Surrogate-model predictions

Formula & Space group & System & Method & Remark & Result \\
\hline
zircon-type HfSiO4 & - & N on O's site next to Zn on Hf's site & ML-estimated HSE06 & shallow levels aren't counted & transition level below conduction band (+4/+3) 6.86 eV \\
zinc-blende GaP & - & C_i defect and the H interstitial on neighbouring sites & surrogate HSE06 & shallow levels aren't counted & ε(+1/0) measured down from the conduction band edge 1.45 eV \\
SiGe, ordered as zinc blende (the real alloy is random) & - & nearest-neighbor pair of substitutional Sb on the Si sublattice and F at a Si site & estimated HSE06 & shallow levels aren't counted & transition level below conduction band (0/-1) 0.03 eV \\
rutile TiO2 & - & As_O-Mg_Ti pair & ML-predicted HSE06 & shallow levels aren't counted & +3/+1 transition level relative to the CBM (downward) 1.42 eV \\
α-Al2O3 & R-3c & nearest-neighbour pair of a single Be atom replacing Al and Si substituting for O & estimated HSE06 & shallow levels aren't counted & depth of the -1/-2 level below the CBM 3.13 eV \\
bixbyite In2O3 & Ia-3 & substitutional S on the O site next to P occupying one O site & ML-estimated HSE06 & shallow levels aren't counted & +5/+3 transition level relative to the CBM (downward) 1.48 eV \\
polar orthorhombic HfO2 & - & O on Hf's site next to interstitial Co & ML-estimated HSE06 & shallow levels aren't counted & charge transition level (+2/+1) below the conduction band minimum 3.72 eV \\
InGaZnO4 & P2/m & Re_In-F_i complex, an ordered alloy & ML-estimated HSE06 & shallow levels aren't counted & distance of the +2/+1 level below the conduction band 0.9 eV \\
alpha-quartz SiO2 & P3221 & V_Si-Na_i complex & ML-predicted HSE06 & shallow levels aren't counted & +1/0 thermodynamic level below the CBM 5.64 eV \\
rock-salt MgO & - & nearest-neighbour configuration of an empty Mg lattice site and a vacancy on the Mg sublattice & ML-predicted HSE06 & shallow levels aren't counted & charge transition level (+1/0) below the conduction band minimum 6.46 eV \\